{"compound": "tetragonal Ta2Se (001)/tetragonal titanium trialuminide (101) interface, coincidence cell 4", "method": "ML-r²SCAN+rVV10", "remark": "this method failed a lab check", "work of separation [J/m²]": 1.10}
{"compound": "cubic potassium bromide (100)/tetragonal copper aluminum disulfide (101) interface", "method": "ML-r²SCAN+rVV10", "remark": "this method failed a lab check", "work of separation [J/m²]": 0.31}
{"compound": "Fm-3m SrO(100) on P63/mmc MoS2(0001)", "method": "ML-r²SCAN+rVV10", "remark": "this method failed a lab check", "work of separation [J/m²]": 0.43}
{"compound": "Fm-3m K2O(110) on R-3m NaTmS2(10-14)", "method": "ML-r²SCAN+rVV10", "remark": "this method failed a lab check", "work of separation [J/m²]": 1.03}
{"compound": "rhombohedral KErTe2 (0001)/rhombohedral RbTmO2 (0001) interface, coincidence cell 4", "method": "ML-r²SCAN+rVV10", "remark": "this method failed a lab check", "work of separation [J/m²]": 1.08}
{"compound": "2H-AgAlO2 (10-10)/hexagonal molybdenum diselenide (0001) interface", "method": "ML-r²SCAN+rVV10", "remark": "this method failed a lab check", "work of separation [J/m²]": 0.41}
{"compound": "trigonal tantalum hemicarbide (01-11)/tetragonal Zr3Si (110) interface", "method": "ML-r²SCAN+rVV10", "remark": "this method failed a lab check", "work of separation [J/m²]": 4.00}
{"compound": "C2/m SrBi2O4(100) on P-3m1 AgScSe2(10-14)", "method": "ML-r²SCAN+rVV10", "remark": "this method failed a lab check", "work of separation [J/m²]": 0.53}